# Machine-learning estimates for materials that may not exist (not first-principles results)

At the ML model of the study of a defect (r2SCAN+rVV10, against HSE06's band edges) level, interstitial H in cubic PbSe₃S₂ (P2₁3) (remark: further charges may be stable) shows a defect's formation energy in mid-gap, under the growth that favours it of 0.89 eV.
At the ML model of the study of adsorption in HSE06+D4 (starting from r2SCAN's structures) level, the (110) surface plane of cubic Ca₂Rh₃Bi₂ (I2₁3) shows an adsorption energy of CO by HSE06+D4 of -2.42 eV.
According to ML-r2SCAN with HSE06 band edges, F on O's site in Zn2Sn3O8 (P63mc) (in the growth that favours it most) (remark: further charges may be stable) has a formation energy with Fermi level in mid gap of -1.10 eV.
At the ML-r²SCAN level, W₃Ti on top of a-HfSiO₄ (remark: a learned potential made the glass; this method failed a lab check) shows an effective work function of 4.09 eV.
According to ML-GGA-PBEsol, cubic Mg₈N (Fm3̄m) has a resistivity at 300 K of 10.4 μΩ cm.
According to ML-r2SCAN on a learned potential's paths, Ba interstitial migration in monoclinic Ba₃Sc(CN₂)₂F₅ (Cm) (ion charge: 2, path: the easiest) has a migration barrier of 0.93 eV.
At the ML-r²SCAN level, tetragonal Sc₂ZrAgO (P4/mmm) shows a plasma frequency of 3.16 eV.
According to an ML model of a learned potential, GeSiTeSe glass (atomic ratio Ge:Si:Te:Se = 25:4:15:56) has a density of 4.13 g/cm³.